Learned estimates of DFT results for possibly hypothetical materials.

* Co2NbWS6 (C2/m): ML-r2SCAN+rVV10 maximum atomic magnetic moment μ_max 2.00 μ_B
* Y2Co3SbO8 (P-1): ML-r2SCAN maximum atomic magnetic moment μ_max 2.54 μ_B
* Rb3ReO5 (P21/c): ML-HSE06 maximum atomic magnetic moment μ_max 0.73 μ_B
* MnFe2IrO6 (R-3): ML-r2SCAN+U maximum atomic magnetic moment μ_max 4.0 μ_B
* V12Co5Ge3Rh2 (R3): ML-r2SCAN maximum atomic magnetic moment μ_max 1.32 μ_B
* YVCo3 (P3m1): ML-r2SCAN maximum atomic magnetic moment μ_max 1.90 μ_B
* Na3La2US6 (C2/m): ML-r2SCAN maximum atomic magnetic moment μ_max 2.36 μ_B
* Mn24Sc8O32IF15 (P-1): ML-r2SCAN+U maximum atomic magnetic moment μ_max 4.2 μ_B
* MgNiO2 (C2/c): ML-r2SCAN maximum atomic magnetic moment μ_max 1.64 μ_B
* Li3AgNi3RuO8 (P2): ML-HSE06 maximum atomic magnetic moment μ_max 1.63 μ_B
* PTiIr2 (P4/mmm): ML-r2SCAN maximum atomic magnetic moment μ_max 0.47 μ_B
* Y5Co6Si6Mo3Au2 (P21/m): ML-r2SCAN+rVV10 maximum atomic magnetic moment μ_max 1.03 μ_B